Values estimated by a neural network for known or invented materials (not simulated directly).

* monoclinic Ba<sub>2</sub>SeS<sub>8</sub>O<sub>28</sub> (No. 14): ML-DFT-r2SCAN E<sub>f</sub> -1.53 eV/atom
* P<sub>0.48</sub>Se<sub>0.39</sub>Ge<sub>0.13</sub> glass: ML-r2SCAN+rVV10 (remark: a learned potential made the glass) Young's modulus (Y) 21.1 GPa
* film of RbDyS<sub>2</sub>(11-20) on RbLuS<sub>2</sub>(0001): ML-r2SCAN+rVV10 with HSE06 band edges (remark: 4f levels left out) valence-band edge of RbDyS<sub>2</sub> above that of RbLuS<sub>2</sub> -1.90 eV
* Co2IBr2Cl (P3m1): ML-r2SCAN+U+rVV10 E<sub>f</sub> -0.65 eV/atom
* In-doped Rh at 700 K: ML-DFT-r2SCAN ΔG<sub>seg</sub> at grain boundaries -0.53 eV
* interface between Na and GaN(000-1): ML-r2SCAN with HSE06 band edges (remark: this method failed a lab check) n-type barrier height 2.33 eV
* monoclinic (SeH<sub>8</sub>N<sub>5</sub>)(Se<sub>4</sub>N<sub>5</sub>) (No. 4): ML-DFT-r2SCAN ε(0) 5.96
* KVTeO6 (P-31c): ML-DFT-r2SCAN electronic part of the relative permittivity at the r²SCAN level 3.88
* GaGeAsS (P-6m2), (0001) surface: ML-r2SCAN+rVV10 surface energy 0.13 J m-2
* non-crystalline Ca<sub>0.53</sub>Zr<sub>0.27</sub>Cu<sub>0.2</sub>: ML-DFT-r2SCAN (remark: a learned potential made the glass) energy of formation ΔE<sub>f</sub> 0.13 eV/atom
* Ga<sub>0.875</sub>In<sub>0.125</sub>As/In<sub>0.25</sub>Ga<sub>0.75</sub>As<sub>0.25</sub>P<sub>0.75</sub> interface, pseudomorphic on GaAs(001): ML-HSE06 with spin–orbit coupling (remark: this method failed a lab check) conduction-band edge of In<sub>0.25</sub>Ga<sub>0.75</sub>As<sub>0.25</sub>P<sub>0.75</sub> above that of In<sub>0.125</sub>Ga<sub>0.875</sub>As 0.34 eV
* monoclinic ordered Cs<sub>4.5</sub>Rb<sub>0.5</sub>Tl<sub>2</sub>Br<sub>10</sub> (No. 12): ML-r2SCAN+rVV10 electron effective mass m* 1.42 m_e
* silicon titanium oxynitride glass (Si<sub>0.59</sub>Ti<sub>0.41</sub>O<sub>1.66</sub>N<sub>0.226</sub>): ML-DFT-HSE06 (remark: a learned potential made the glass) estimated electronic band gap taking tail states into account 3.49 eV
* monoclinic Tl<sub>2</sub>InPaTe<sub>4</sub> (thallium indium protactinium telluride) (No. 10): ML-r2SCAN+rVV10 (remark: without LO-TO splitting) highest-frequency Γ mode without LO–TO splitting 151 1/cm
* Al<sub>0.71</sub>Mg<sub>0.17</sub>La<sub>0.08</sub>Si<sub>0.04</sub>O<sub>1.44</sub> glass: ML-DFT-r2SCAN (remark: a learned potential made the glass) estimated electronic band gap taking tail states into account 4.03 eV
* β-Ga<sub>2</sub>O<sub>3</sub>/β-Ga<sub>0.5</sub>Al<sub>1.5</sub>O<sub>3</sub> interface, pseudomorphic on β-Al<sub>0.75</sub>Ga<sub>1.25</sub>O<sub>3</sub>(−201): an ML model of a dielectric-dependent hybrid with spin–orbit coupling (remark: this method failed a lab check) conduction-band edge of β-Al<sub>1.5</sub>Ga<sub>0.5</sub>O<sub>3</sub> above that of β-Ga<sub>2</sub>O<sub>3</sub> 1.26 eV
* As<sub>0.4</sub>Se<sub>0.35</sub>Ge<sub>0.19</sub>Te<sub>0.06</sub> glass: an ML model of a learned potential mass density 4.46 g/cm³
* monoclinic Y<sub>6</sub>Ga<sub>5</sub>PdRuRh<sub>4</sub> (No. 12): ML-DFT-r2SCAN free-carrier plasma frequency 2.84 eV
* In0.3125Ga0.6875As/In0.25Al0.75As on AlP0.75Sb0.25(001): ML-HSE06 with spin–orbit coupling (remark: this method failed a lab check) conduction-band edge of In<sub>0.25</sub>Al<sub>0.75</sub>As above that of In<sub>0.3125</sub>Ga<sub>0.6875</sub>As 0.43 eV
* CrTeF6 (I4/mmm), neutral Cr vacancy, Cr-rich: ML-r2SCAN+U defect formation enthalpy ΔH<sub>f</sub> 3.74 eV
* triclinic Ti<sub>16</sub>Nb<sub>8</sub>Sn<sub>9</sub>P<sub>3</sub>C<sub>12</sub> (No. 1): ML-DFT-r2SCAN E<sub>f</sub> -0.77 eV/atom
* film of PbS(100) on SbI<sub>3</sub>(0001): ML-r2SCAN+rVV10 with HSE06 band edges valence-band edge of PbS above that of SbI<sub>3</sub> 1.89 eV
* cubic GdSBr (No. 215): ML-r2SCAN+rVV10 estimated E<sub>g</sub> 2.82 eV
* film of SnF<sub>4</sub>(001) on InGaAs<sub>2</sub>(100) [zincblende (110)]: ML-r2SCAN+rVV10 with HSE06 band edges valence-band edge of SnF<sub>4</sub> above that of InGaAs<sub>2</sub> -5.59 eV